# Predictions of a model fitted to DFT (not first-principles results)

We ran ML-DFT (r2SCAN) on a v$_\text{Te}^{0}$ center in Zn$_{14}$Hg$_{2}$Te$_{9}$S$_{7}$ (Cm) (Te-rich) and found that its energy of formation is 1.77 eV. When a v$_\text{O}^{0}$ center in MoSeO$_{6}$ (R-3) (O-rich) is calculated with ML-hybrid DFT (HSE06), the energy of formation is 1.03 eV. We ran ML-DFT (r2SCAN) on a v$_\text{Co}^{0}$ center in MoCoPt$_{2}$ (I4/mmm) (Co-rich) and found that its energy of formation is 1.30 eV. We ran ML-DFT (r2SCAN) on a v$_\text{S}^{0}$ center in InAg$_{2}$BS$_{4}$ (I-42d) (S-rich) and found that its energy of formation is 1.80 eV. We ran ML-DFT (r2SCAN) on a v$_\text{Ce}^{0}$ center in Ce$_{2}$Ru$_{2}$O$_{7}$ (Fd-3m) (Ce-rich) and found that its energy of formation is 8.28 eV. When a neutral C vacancy in Sc2C (I41/amd) (C-rich) is calculated with ML-DFT (PBEsol), the energy of formation is 2.08 eV. When a neutral Ge vacancy in Y2Ge2O7 (C2/m) (Ge-rich) is calculated with ML-DFT (r2SCAN), the energy of formation is 9.88 eV. We ran ML-DFT (r2SCAN) on a neutral O vacancy in SrMo2W6O16 (Pnnn) (O-rich) and found that its energy of formation is 4.90 eV. When a v$_\text{Ir}^{0}$ center in La$_{7}$B$_{6}$Ir$_{12}$C$_{6}$ (P-3m1) (Ir-rich) is calculated with ML-DFT (r2SCAN), the energy of formation is 1.12 eV. We ran ML-DFT (r2SCAN) on a neutral Ir vacancy in La2NiIr (P21/m) (Ir-rich) and found that its energy of formation is 1.60 eV. We ran ML-DFT (r2SCAN) on a v$_\text{N}^{0}$ center in GaZr$_{2}$MoN$_{5}$ (Pm) (N-rich) and found that its energy of formation is 1.61 eV. We ran ML-r²SCAN+rVV10 on a v$_\text{C}^{0}$ center in Sc$_{7}$Y$_{2}$C$_{6}$ (P-31m) (C-rich) and found that its energy of formation is 0.96 eV.